{"formula": "VPd3 on Si(001)", "xc": "ML-r²SCAN with HSE06 band edges", "remark": "this method failed a lab check", "n-SBH [eV]": 0.6}